# A fitted model's guesses (not simulated directly)

| formula | method | remark | work of separation [J/m²] |
|---|---|---|---|
| TiRe(111) (Pm-3m) covered by Mo(110) (Im-3m) | ML-r2SCAN+rVV10 | this method failed a lab check | 5.35 |
| SnSe(100) (Pnma) covered by Hf2Si(211) (I4/mcm) | ML-r2SCAN+rVV10 | this method failed a lab check | 1.65 |